SrNGa4(11-20) slab (space group P-6m2, No. 187); ML-r2SCAN; WF: 3.73 eV
Cu8Ge3(010) slab (space group C2/m, No. 12); ML-r2SCAN; WF: 4.75 eV
ZnIn2(010) slab (space group Fddd, No. 70); ML-r2SCAN; WF: 4.06 eV
HfAg4(231) slab (space group I4/m, No. 87); ML-r2SCAN; WF: 4.32 eV
DyCuIn5 (space group P4/mmm), (102) surface; ML-r2SCAN; WF: 4.07 eV
barium disilicide(10-12) slab (space group P6/mmm, No. 191); ML-r2SCAN; WF: 2.86 eV
Zr4TiZn3(102) slab (space group P4/mmm, No. 123); ML-r2SCAN; WF: 3.86 eV
TiNiGe(101) slab (space group Pnma, No. 62); ML-r2SCAN; WF: 4.04 eV
Pt5AlSb(312) slab (space group P4/mmm, No. 123); ML-r2SCAN+rVV10; WF: 5.00 eV
Mg5Zn5CdPt(101) slab (space group C222, No. 21); ML-r2SCAN; WF: 3.93 eV
Ce2Lu3Ni8C9(111) slab (space group P4/mbm, No. 127); ML-r2SCAN; WF: 3.50 eV
Cu3Ir8(001) slab (space group C2/m, No. 12); ML-r2SCAN+rVV10; WF: 4.90 eV